- Cu2 Sn1 in Pnma: ML-r2SCAN meta-GGA mean imaginary part of the interband dielectric function from 800 to 2500 nm 51.0
- Al1 Ga6 Ni5 in I-42m: ML-r2SCAN meta-GGA mean imaginary part of the interband dielectric function from 800 to 2500 nm 26.0
- Al4 Au2 Ti3 in C2/m: ML-r2SCAN meta-GGA mean imaginary part of the interband dielectric function from 800 to 2500 nm 31.9
- Hf2 La2 Pt18 Sb4 Si1 in P-6m2: ML-r2SCAN meta-GGA mean imaginary part of the interband dielectric function from 800 to 2500 nm 34.1
- Gd1 Mg2 in P6/mmm: ML-r2SCAN meta-GGA mean imaginary part of the interband dielectric function from 800 to 2500 nm 37.6
- Sc3Ni2Rh in P4/mmm: ML-r2SCAN meta-GGA mean imaginary part of the interband dielectric function from 800 to 2500 nm 23.7
- Mn1 Se3 Tl1 V1 in R3m: ML-r2SCAN meta-GGA mean imaginary part of the interband dielectric function from 800 to 2500 nm 6.4
- Al1 Co1 Ni1 Sc2 in Imm2: ML-r2SCAN meta-GGA mean imaginary part of the interband dielectric function from 800 to 2500 nm 33.6
- Ga6TiIn in P4/mmm: ML-r2SCAN meta-GGA mean imaginary part of the interband dielectric function from 800 to 2500 nm 72.4
- Cu3 Sr4 Te1 in P4/mmm: ML-r2SCAN meta-GGA mean imaginary part of the interband dielectric function from 800 to 2500 nm 15.1
- Al2 Cu1 Zr5 in Pbam: ML-r2SCAN meta-GGA mean imaginary part of the interband dielectric function from 800 to 2500 nm 46.2
- Be7 Cu16 Ge8 Pb1 Te32 in P-4: ML-r2SCAN meta-GGA mean imaginary part of the interband dielectric function from 800 to 2500 nm 6.2
- C2 Cl2 Hf3 in Pmm2: ML-r2SCAN meta-GGA mean imaginary part of the interband dielectric function from 800 to 2500 nm 12.1
- Mn2 Sb16 Ti20 Yb1 in P4/mmm: ML-r2SCAN meta-GGA mean imaginary part of the interband dielectric function from 800 to 2500 nm 33.5
- Cr2 Ga1 Ti1 in I4/mmm: ML-r2SCAN meta-GGA mean imaginary part of the interband dielectric function from 800 to 2500 nm 24.0
- Mn3Ni9Ga4 in P4/mmm: ML-r2SCAN meta-GGA mean imaginary part of the interband dielectric function from 800 to 2500 nm 26.0
- Al9 Li1 Pd2 Ti1 Zr1 in P6/mmm: ML-r2SCAN meta-GGA mean imaginary part of the interband dielectric function from 800 to 2500 nm 36.5
- Mo5 Sb1 V6 in Immm: ML-r2SCAN meta-GGA mean imaginary part of the interband dielectric function from 800 to 2500 nm 63.1
- Ag1 Ca4 Cu3 in Pmm2: ML-r2SCAN meta-GGA mean imaginary part of the interband dielectric function from 800 to 2500 nm 26.6
- Sc4SnPO2 in P2/m: ML-r2SCAN+rVV10 mean imaginary part of the interband dielectric function from 800 to 2500 nm 17.8
- Ca4 Li1 Mg1 in C2/m: ML-r2SCAN meta-GGA mean imaginary part of the interband dielectric function from 800 to 2500 nm 18.6
- Ag4 Mg1 Zr3 in P3221: ML-r2SCAN meta-GGA mean imaginary part of the interband dielectric function from 800 to 2500 nm 43.0
- NbNi2Rh in Pmmn: ML-r2SCAN meta-GGA mean imaginary part of the interband dielectric function from 800 to 2500 nm 47.9
- Bi4 Cu1 Pd2 in R-3m: ML-r2SCAN meta-GGA mean imaginary part of the interband dielectric function from 800 to 2500 nm 55.2
- Au6 Nb1 Ta2 Ti3 in P4mm: ML-r2SCAN meta-GGA mean imaginary part of the interband dielectric function from 800 to 2500 nm 38.3
- La5 P1 Se4 in I4/mmm: ML-r2SCAN+rVV10 mean imaginary part of the interband dielectric function from 800 to 2500 nm 4.1
- BaAgPbSn2 in I-4m2: ML-r2SCAN meta-GGA mean imaginary part of the interband dielectric function from 800 to 2500 nm 26.8
- Au2 Pt1 Ti5 in Pbam: ML-r2SCAN meta-GGA mean imaginary part of the interband dielectric function from 800 to 2500 nm 45.3
- Ge1 La2 Pd6 in C2/m: ML-r2SCAN meta-GGA mean imaginary part of the interband dielectric function from 800 to 2500 nm 31.7
- As2 Rh5 Y1 in Immm: ML-r2SCAN meta-GGA mean imaginary part of the interband dielectric function from 800 to 2500 nm 39.2
- Ag2 In10 Sr1 in Fmmm: ML-r2SCAN meta-GGA mean imaginary part of the interband dielectric function from 800 to 2500 nm 79.0
- BaSr5ZnSi2Pt2 in R-3m: ML-r2SCAN meta-GGA mean imaginary part of the interband dielectric function from 800 to 2500 nm 19.2